Machine-learning estimates, not calculations

Q: What does ML-HSE06 give for Be on Hf's site next to Fe on Hf's site in monoclinic HfO2 [P21/c]?
A: The binding energy of the complex formed via Be_Hf(-2) + Fe_Hf(-2) → Be_Hf–Fe_Hf(-4) is -0.54 eV.

Task: estimate the surrogate HSE06 result for the As_Si-Si_C complex in 3C-SiC.
Answer: neutral binding energy 0.61 eV

Q: What does surrogate HSE06 give for one Ta atom in place of a host Al atom in the first coordination shell of C substituting for Al in θ-Al2O3?
A: The binding energy associated with C_Al(-2) + Ta_Al(-1) → C_Al–Ta_Al(-3) is 2.12 eV.